Surrogate-model predictions

monoclinic HfO₂ (#14), Fᵢ–Cuᵢ | estimated HSE | association energy (Cuᵢ•• + Fᵢ× -> (Cuᵢ-Fᵢ)••, energy released on pairing): 0.57 eV
α-quartz O₂Si, V(O)–Sr(Si) | estimated HSE | association energy (Sr(Si)′ + V(O)•• -> (Sr(Si)-V(O))•, energy released on pairing): 5.56 eV